Estimated by a model fitted to DFT

## θ-Al2O3 (C2/m), complex of C replacing an O atom and a Se_O substitution
surrogate HSE06 results
complex binding energy for total charge -2: 0.68 eV

## rhombohedral LaAlO3, Na_La-Sc_La pair
ML-predicted HSE06 results
pair binding energy for a Fermi level at mid-gap: 0.06 eV

## zinc-blende GaAs (F-43m), carbon on the arsenic site next to sodium substituting for gallium
ML-HSE06 results
stabilization energy of the pair in C_As(-1) + Na_Ga(-2) → C_As–Na_Ga(-3): -0.47 eV

## zinc-blende SiGe (F-43m), V_Ge-N_i pair, an ordered alloy
ML-HSE06 results
binding energy with the Fermi level at mid-gap: 2.68 eV

## m-HfO2, one Nb atom in place of a host Hf atom next to the Be_i defect
ML-estimated HSE06 results
binding energy evaluated at the host's own trapped hole's level: -0.3 eV

## cubic diamond (C), O replacing a C atom beside N on the C site
surrogate HSE06 results
binding energy associated with N_C(0) + O_C(-1) → N_C–O_C(-1): 4.43 eV

## 4H-SiC, H interstitial adjacent to an extra Cu atom between lattice sites
ML-estimated HSE06 results
fixed-charge binding energy for Cu_i(+1) + H_i(+1) → Cu_i–H_i(+2): -0.07 eV

## rutile SnO2, H_i interstitial beside substitutional Se on the O sublattice
surrogate HSE06 results
binding energy associated with Se_O(0) + H_i(+1) → Se_O–H_i(+1): 0.15 eV

## zinc-blende GaP, Be on Ga's site next to Ge on Ga's site
estimated HSE06 results
neutral-state association energy: 2.59 eV

## Hf0.5Zr0.5O2 in hafnia's polar orthorhombic form, with Hf and Zr in alternate (001) planes, complex of substitutional P on the Zr site and a single Na interstitial at nearest-neighbour separation
estimated HSE06 results
energy released by the reaction P_Zr(-1) + Na_i(+1) → P_Zr–Na_i(0): 0.84 eV

## cuprite Cu2O, nearest-neighbour configuration of Cl substituting for O and the Cd_Cu substitutional defect
ML-HSE06 results
binding energy in the neutral charge state: 1.33 eV

## alpha-quartz SiO2 (P3221), nearest-neighbour pair of the B-on-Si substitution and the Y-on-Si substitution
ML-predicted HSE06 results
binding energy with pair and constituents neutral: 1.8 eV